Surrogate-model predictions for materials that may not exist (not simulated directly):

- La4ThBi5 [I4/m]: ML-r2SCAN+rVV10 hyperbolic bandwidth 0.00 eV